# Estimates from a network trained on simulations for real and hypothetical materials

Y<sub>2</sub>Pd<sub>4</sub>SnP<sub>3</sub> (P-4m2)
functional: ML-r2SCAN
volume-normalized absorption cross section of a small nanosphere in water (400–700 nm): 17.0 μm²/μm³